Estimated by a model fitted to DFT

hexagonal NdGa2(0001) on top of WC-type ZrTe(10-11) by surrogate r2SCAN+rVV10 → interfacial work of separation 2.26 J/m^2
hexagonal Pm(0001) on top of NaCl-type LiI(100) by surrogate r2SCAN+rVV10 (remark: this method failed a lab check: work of separation) → interfacial work of separation 0.7 J/m^2
tetragonal Ir3Si(101) on top of tetragonal Nb3B2(100) by surrogate r2SCAN+rVV10 → interfacial work of separation 5.43 J/m^2
inverse perovskite Ti3AlN(110) on top of trigonal Ag2F(10-10) by surrogate r2SCAN+rVV10 → interfacial work of separation 3.97 J/m^2
cubic InP(100) on top of cubic BeS(110) by surrogate r2SCAN+rVV10 → interfacial work of separation 0.41 J/m^2
cubic SrMg(110) on top of CuAu-type NbIr(110) by surrogate r2SCAN+rVV10 → interfacial work of separation 2.41 J/m^2
oP10-CrB4(100) on top of body-centered cubic Ta(110) by surrogate r2SCAN+rVV10 → interfacial work of separation 7.72 J/m^2
cubic Cu3Au(111) on top of orthorhombic TiGe2(010) by surrogate r2SCAN+rVV10 → interfacial work of separation 2.33 J/m^2
I4/m Ti5Te4(100) on P6/mmm TiB2(10-12) by surrogate r2SCAN+rVV10 → interfacial work of separation 1.7 J/m^2
D8m W5Si3(100) on top of hexagonal Zr(10-10) by surrogate r2SCAN+rVV10 → interfacial work of separation 4.15 J/m^2
tetragonal Sr3Ti2O7(001) on top of tetragonal ZnGa2Se4(100) by surrogate r2SCAN+rVV10 → interfacial work of separation 0.27 J/m^2
trigonal Ta2C(0001) on top of cubic LuPd(111) by surrogate r2SCAN+rVV10 → interfacial work of separation 3.46 J/m^2
P42/mnm CoF2(100) on F-43m ZnS(110) by surrogate r2SCAN+rVV10 → interfacial work of separation 0.51 J/m^2
P6/mmm TiB2(0001) on P42/mnm RuO2(101) by surrogate r2SCAN+rVV10 → interfacial work of separation 6.06 J/m^2
rutile-type IrO2(101) on top of tetragonal ZnGa2Se4(100) by surrogate r2SCAN+rVV10 (remark: this method failed a lab check: work of separation) → interfacial work of separation 0.58 J/m^2
Cmcm LaRh(010) on P63mc CdS(10-10) by surrogate r2SCAN+rVV10 (remark: this method failed a lab check: work of separation) → interfacial work of separation 1.66 J/m^2